According to ML-r2SCAN, Ca2Zn12Al5 [R-3m] has an incompressibility of 77 GPa.
According to ML-r2SCAN+U+rVV10, MnCu4In5O15 [Cmcm] has an incompressibility of 184 GPa.